Task: estimate the ML-r2SCAN result for one iron and one aluminum atom with their lattice sites swapped in FeIr₃Al₂ intermetallic in P4̄m2 (charge: 0).
Answer: swap energy ΔE_swap for two nearby atoms 0.23 eV

Q: What does ML-PBEsol give for strontium cobalt oxide (SrCoO₃) in Cmcm?
A: The shear modulus G is 64 GPa.

Task: estimate the ML-r2SCAN result for the (102) surface plane of Y₄ScRu₅ intermetallic in P4/mmm.
Answer: workfunction 3.52 eV

Q: What does ML-r2SCAN give for Ru₂Mn₆CaBa₃O₂₄ in Cc?
A: The bulk modulus B0 is 84 GPa.

Task: estimate the ML-r2SCAN with HSE06's shift result for amorphous Hf-Y-O (cation ratio Hf:Y = 57:43) (remark: a learned potential made the glass; this method failed a lab check).
Answer: estimated Tauc band gap 5.49 eV

Q: What does ML-r2SCAN with HSE06 band edges give for a ZrOs₂/GaAs(110) Schottky junction (remark: this method failed a lab check)?
A: The Schottky barrier to the conduction band is 0.41 eV.

Task: estimate the ML-r2SCAN+U result for Ba2CrWO6 in Fm-3m.
Answer: ΔHf -2.81 eV atom⁻¹

Q: What does ML-r2SCAN+rVV10 give for amorphous Te-La-O (cation ratio Te:La = 56:44) (remark: a learned potential made the glass)?
A: The density (d) is 5.69 g/cm³.

Task: estimate the ML-r2SCAN+rVV10 with HSE06 band edges result for the interface between W(110) and LaScO₃(010) (orthorhombic perovskite structure).
Answer: Schottky barrier to the conduction band 2.29 eV

Task: estimate the ML-r2SCAN result for the (011̄) surface plane of hafnium tantalum oxide (Hf₇TaO₁₆) in P1.
Answer: ionization potential 3.58 eV

Q: What does ML-r2SCAN give for amorphous La34Si30Ta29Ti7 oxide (remark: a learned potential made the glass)?
A: The estimated gap with tail states is 3.76 eV.

Q: What does ML-r2SCAN+rVV10 give for the neutral Se vacancy (V_Se) in ordered BeS₀.₅Se₀.₅ in Cm (Se-rich)?
A: The E_form is 5.08 eV.